Output of a DFT surrogate for real and hypothetical materials

With ML-r2SCAN with HSE06 band edges, we obtain for Ti3Ga on ZnO(10-10) (remark: this method failed a lab check) an electron barrier height of -0.30 eV.
With ML-r2SCAN+rVV10 with HSE06 band edges, we obtain for hexagonal NaO(101̄0) on rhombohedral InBO₃(101̄1), lattice match 2 a valence-band edge of the film above that of the substrate of 1.59 eV.